Estimates, from a fitted model

Columns: ML-estimated band gap [eV]; ML-estimated volume per atom [Å^3]; ML-estimated static dielectric constant; ML-estimated heat of formation [eV/atom]
CsCd4La5Se12, 2.13 28 16.3 -1.66
Mn4P6N12Se0.6S0.4, 4.22 12.7 9.1 -0.72
Ba2CoW0.99Mo0.01O6, 2.43 13.3 20.4 -2.64
Cd2 Ga4 Te10 Ti1, 1.04 31 14.5 -0.51
YPSe2O8, 5.35 13.5 10.1 -2.10
InCu0.92Ag0.08SnS4 (I-4), 1.35 23 11.8 -0.58
Cs2Zn(SnSe3)2, 2.03 33 9.0 -0.87
Ba0.08Cu2O2Sr0.92, 3.27 15.0 13.0 -1.58
Eu2MgO3, 1.52 14.3 19.6 -3.13
Ba1 Cs1 P1 S10 Si3, 3.58 26 8.3 -1.10
Ge1 Na6 O6 Zn1, 3.80 13.5 7.7 -1.85
Al0.11Ga0.89As0.9P0.1, 1.64 22 12.6 -0.45
CsEuI5Ni, 1.74 42 6.9 -1.27
Ag1 Cl2 Cs2 I1 (Pnma), 3.72 38 6.8 -1.61
Hf0.23Ti0.77Se2 (P-3m1), 0.09 22 67 -1.26
Ba3 Ga4 Ge1 Hg2 S9, 2.65 25 12.1 -1.24